Estimates, from a fitted model

Columns: ML-estimated refractive index; ML-estimated forbidden gap [electron volts]; ML-estimated highest optical phonon frequency [wavenumbers]; ML-estimated heat of formation [eV per atom]
Co2Se3: 3.5 0.32 276 -0.37
K2Mn2O12W3: 1.8 2.9 981 -2.24
Na5PO5: 1.5 4.9 988 -2.28
AgTbO2: 2.1 3.4 594 -2.49
Be2Ge0.92Zr0.08O4: 1.7 6.4 1025 -2.70
Li2H4WO6 [Pbca]: 1.6 4.8 2548 -1.70
Tl2ZnMo2H12O14: 1.8 3.8 2653 -1.26
K3Zn5Te6O18F13: 1.6 4.0 856 -1.90
K6Mn2S3O14: 1.5 5.2 1183 -2.08
AgCl0.9Br0.1: 2.1 3.0 145 -0.63
NaCoGe3O8: 1.8 3.2 909 -1.90
Ag2TeO4: 2.1 2.1 731 -0.75
Ca2YGaCu2O7: 2.2 1.8 695 -2.44
Tl2Cu2(SO4)3: 1.8 2.7 1253 -1.34
Ba4GeO6: 1.9 4.0 679 -2.81
Nb0.7Ta0.3BO4: 2.3 4.3 1076 -2.89
KAl(GeO3)2: 1.7 5.4 966 -2.41
BaCuSe2: 2.8 1.1 212 -1.24
NaYS2O6 [P21/c]: 1.6 5.9 1098 -2.25
P2H4O3: 1.6 6.3 2667 -1.07
Tm2W4O11: 2.4 0.80 813 -2.65
YCl3Br2O8 [P-1]: 1.7 4.5 1061 -0.72
CoNCl3F4: 1.6 3.3 1264 -0.91
CuZnB2O5: 1.8 3.2 1333 -2.09
MgSb2F12: 1.4 6.6 723 -2.63
Sr3SiCl2F8: 1.5 8.0 739 -3.75
CaGe2N2O2 [P2_1]: 1.9 4.0 901 -1.49
Zn3Al2Ti3O12: 2.1 3.8 804 -2.90
ScHSeO5: 1.7 5.0 1850 -1.90
La3Ga5O12: 1.9 4.3 769 -2.85
CaGe(BO3)2 [R-3]: 1.8 6.1 1246 -2.70
BaKF3: 1.4 10.0 303 -3.67